ML-r²SCAN+rVV10 predicts that the (111) surface of Li3NbTe4 in Pnma has a surface energy of 0.30 J/m². ML-r2SCAN gives the (001) surface plane of FeRh2Al3 in P4/mmm a surface energy of 2.37 J/m².